Estimates only: a machine-learned model predicted what each named method would give, and no value below is a calculation or measurement. Some random noise has been added.

At the ML-HSE06 hybrid DFT level, the binding energy (positive if they attract) (between neutral defects) for Cd on a lattice site complexed with Y on a lattice site in diamond cubic silicon is 1.6 eV.
Property: binding energy (positive if they attract) (between neutral defects); system: Sr on Si's site next to interstitial Ni in diamond cubic Si (Fd-3m); ML-HSE06 hybrid DFT value: about 2.50 eV.
Turning to the Hf–Sb complex (HfGe–SbGe) in zincblende Si0.5Ge0.5 (F-43m, an ordered alloy), the ML-HSE06 hybrid DFT E_b for neutral pair from neutral constituents (energy released on pairing) amounts to 1.0 eV.
The entry for the complex formed by a substitutional Sr atom and interstitial Na in diamond-cubic Ge (Fd-3m) records the ML-HSE06 hybrid DFT binding energy (positive if they attract) (between neutral defects) as 1.95 eV.
The value we adopt for the ML-HSE06 hybrid DFT E_bind (positive if bound) for neutral pair from neutral constituents of Ta on Si's site next to interstitial Cr in diamond cubic Si (Fd-3m) is 1.4 eV.
With the ML-HSE06 hybrid DFT functional, the sequential binding energy (energy with which the preformed neutral cluster holds one further neutral interstitial) for one Ru atom in an interstitial position bound to a cluster of one Bi substituted next to a vacancy in diamond cubic Si (Fd-3m) works out to about 3.15 eV.
Note that the ML-HSE06 hybrid DFT total vacancy-dopant binding energy for the dopant-decorated vacancy ZnS3V in elemental silicon-I (remark: all defects neutral) is 9.98 eV.
In the case of the complex formed by a substitutional Zr dopant and a substitutional vanadium dopant in germanium, the pair binding energy for neutral defects (positive means attraction) from ML-HSE06 hybrid DFT is 1.9 eV.
For a pair made of a Ni interstitial defect and a vanadium interstitial defect in elemental silicon-I, the pair binding energy (neutral pair from neutral constituents, > 0 is attractive) at the ML-HSE06 hybrid DFT level of theory is about 0.9 eV.
The binding energy (positive if they attract) (between neutral defects) for the Ta–Mn complex (Ta_i–Mn_Ge) in α-Ge, according to ML-HSE06 hybrid DFT, is 2.76 eV.
For the Sb$_{\mathrm{Ge}}$–Ga$_{\mathrm{Ge}}$ pair in diamond-cubic Ge, the ML-HSE06 hybrid DFT binding energy for neutral defects (positive = bound) is about 1.0 eV.
The ML-HSE06 hybrid DFT number for the binding energy (positive if they attract) (between neutral defects) of C on Ge's site next to W on Si's site in zinc-blende SiGe (F-43m, an ordered alloy) is about 1.4 eV.
For N on Si's site next to Zn on Si's site in diamond cubic Si (Fd-3m), the complex binding energy (neutral pair from neutral constituents, positive means attraction) at the ML-HSE06 hybrid DFT level of theory is about 2.20 eV.
With exchange and correlation described by ML-HSE06 hybrid DFT, the sequential binding energy (energy with which the preformed neutral cluster holds one further neutral interstitial) for the vacancy-dopant cluster Bi3V in silicon-I with a single W interstitial attached is about 1.28 eV.
With the ML-HSE06 hybrid DFT functional, the incremental binding energy (separate cluster and interstitial minus the combined complex, all neutral) for Hf at an interstitial site held at a vacancy whose nearest neighbours include three Mg in diamond-cubic Ge (Fd-3m) works out to about 2.59 eV.
